tetragonal Ba4 In2 Se5 Te2 (P4/mbm, No. 127) was studied in ML-r2SCAN and r2SCAN+rVV10, where its reflectance below the gap equals 0.184.

monoclinic Bi2 S2 Se1 (P21/m, No. 11) was studied in ML-r2SCAN and r2SCAN+rVV10, where its reflectance below the gap equals 0.328.

Within ML-r²SCAN, monoclinic Cd2 H2 O6 Se1 (C2/c, No. 15) is found to have a reflectance below the gap of 0.075.

Within ML-HSE06, monoclinic Cr2 O9 Sr3 (C2/c, No. 15) is found to have a reflectance below the gap of 0.093.